Machine-learning estimates, not calculations

{"formula": "Pm-3m BaMoO3(100) on I4/mmm WSi2(101)", "xc": "ML-predicted r2SCAN+rVV10", "W_sep [J/m^2]": 2.28}
{"formula": "HfO2(011) (Pbca) deposited on orthorhombic SrZnO2(100)", "xc": "ML-predicted r2SCAN+rVV10", "W_sep [J/m^2]": 1.36}
{"formula": "cubic YZn(100) deposited on cubic TmAu(111)", "xc": "ML-predicted r2SCAN+rVV10", "W_sep [J/m^2]": 2.6}
{"formula": "orthorhombic BiVO4(010) deposited on tetragonal Ba2OTe(001)", "xc": "ML-predicted r2SCAN+rVV10", "W_sep [J/m^2]": 0.76}
{"formula": "cubic Pd(111) deposited on cubic BAs(110)", "xc": "ML-predicted r2SCAN+rVV10", "remark": "this method failed a lab check: work of separation", "W_sep [J/m^2]": 2.94}
{"formula": "P4/mmm BaNb4O6(001) on I41/amd LuVO4(110)", "xc": "ML-predicted r2SCAN+rVV10", "remark": "this method failed a lab check: work of separation", "W_sep [J/m^2]": 1.11}
{"formula": "orthorhombic Ca2SnO4(010) deposited on rhombohedral MgAl2Se4(0001)", "xc": "ML-predicted r2SCAN+rVV10", "W_sep [J/m^2]": 0.34}
{"formula": "orthorhombic V2B3(010) deposited on cubic LaPd3(100)", "xc": "ML-predicted r2SCAN+rVV10", "W_sep [J/m^2]": 4.93}
{"formula": "Pbam Ru5Si3(100) on Pnma NiSi(111)", "xc": "ML-predicted r2SCAN+rVV10", "W_sep [J/m^2]": 4.46}
{"formula": "orthorhombic Cu2GeTe3(010) deposited on hexagonal SrCuAs(10-12)", "xc": "ML-predicted r2SCAN+rVV10", "remark": "this method failed a lab check: work of separation", "W_sep [J/m^2]": 1.1}
{"formula": "orthorhombic Pd3B(001) deposited on tetragonal InGaP2(100) [zincblende (110)]", "xc": "ML-predicted r2SCAN+rVV10", "remark": "this method failed a lab check: work of separation", "W_sep [J/m^2]": 2.08}
{"formula": "hexagonal Ta2GaC(0001) deposited on hexagonal Ta3AlC2(0001)", "xc": "ML-predicted r2SCAN+rVV10", "W_sep [J/m^2]": 6.67}
{"formula": "tetragonal PdHg(110) deposited on cubic TiTc(100)", "xc": "ML-predicted r2SCAN+rVV10", "W_sep [J/m^2]": 2.8}
{"formula": "cubic Mo3Si(100) deposited on cubic Th(110)", "xc": "ML-predicted r2SCAN+rVV10", "W_sep [J/m^2]": 3.36}
{"formula": "cubic LuPd(100) deposited on trigonal Sm2O2S(0001)", "xc": "ML-predicted r2SCAN+rVV10", "remark": "this method failed a lab check: work of separation", "W_sep [J/m^2]": 2.13}
{"formula": "Pnma TiB(101) on P63/mmc Os(10-11)", "xc": "ML-predicted r2SCAN+rVV10", "W_sep [J/m^2]": 5.57}
{"formula": "cubic Rh2P(110) deposited on orthorhombic TaB(001)", "xc": "ML-predicted r2SCAN+rVV10", "W_sep [J/m^2]": 4}
{"formula": "P21/c MoO2(010) on C2/c GdNbO4(110)", "xc": "ML-predicted r2SCAN+rVV10", "remark": "this method failed a lab check: work of separation", "W_sep [J/m^2]": 1.04}
{"formula": "I4/m Ta4N5(100) on Fm-3m KCl(100)", "xc": "ML-predicted r2SCAN+rVV10", "remark": "this method failed a lab check: work of separation", "W_sep [J/m^2]": 0.67}
{"formula": "tetragonal Sn(101) deposited on cubic ThRh3(111)", "xc": "ML-predicted r2SCAN+rVV10", "W_sep [J/m^2]": 3.01}
{"formula": "orthorhombic ZrGe2(001) deposited on hexagonal Os(0001)", "xc": "ML-predicted r2SCAN+rVV10", "W_sep [J/m^2]": 3.62}
{"formula": "hexagonal YB2(10-11) deposited on tetragonal HfH2(101)", "xc": "ML-predicted r2SCAN+rVV10", "W_sep [J/m^2]": 2.27}
{"formula": "tetragonal Co2B(110) deposited on W(110) (Im-3m)", "xc": "ML-predicted r2SCAN+rVV10", "W_sep [J/m^2]": 5.53}
{"formula": "Al3Sc(111) on top of LaInO3(010) (orthorhombic perovskite structure)", "xc": "ML-predicted r2SCAN+rVV10", "remark": "this method failed a lab check: a work of adhesion's change between two substrates", "W_sep [J/m^2]": 2.82}
{"formula": "Pm-3m Ti3AlC(100) on I4/mmm Pt2Si(112)", "xc": "ML-predicted r2SCAN+rVV10", "W_sep [J/m^2]": 3.55}
{"formula": "rhombohedral NiS(02-21) deposited on tetragonal TiAl(101)", "xc": "ML-predicted r2SCAN+rVV10", "W_sep [J/m^2]": 3.12}
{"formula": "Pmmn Cu3Sn(001) on P4/mmm Sr2Nb5O9(001)", "xc": "ML-predicted r2SCAN+rVV10", "W_sep [J/m^2]": 1.24}
{"formula": "Pm-3m PaIr3(111) on R-3 ZnSnF6(01-12)", "xc": "ML-predicted r2SCAN+rVV10", "remark": "this method failed a lab check: work of separation", "W_sep [J/m^2]": 1.09}
{"formula": "cubic NaH(100) deposited on orthorhombic InPO4(001)", "xc": "ML-predicted r2SCAN+rVV10", "W_sep [J/m^2]": 1.71}
{"formula": "monoclinic MnPS3(001) deposited on tetragonal PbF4(001)", "xc": "ML-predicted r2SCAN+rVV10", "W_sep [J/m^2]": 0.37}
{"formula": "cubic AuZn(110) deposited on cubic InAs(110)", "xc": "ML-predicted r2SCAN+rVV10", "remark": "this method failed a lab check: work of separation", "W_sep [J/m^2]": 1.11}
{"formula": "tetragonal CuAu(001) deposited on orthorhombic Rb2Se3(010)", "xc": "ML-predicted r2SCAN+rVV10", "remark": "this method failed a lab check: work of separation", "W_sep [J/m^2]": 1.28}